Properties predicted by machine learning for real and hypothetical materials (not first-principles results)

Task: estimate the ML-r²SCAN+rVV10 result for YAlSnSe in P1, no. 1.
Answer: shear elastic modulus 32.3 GPa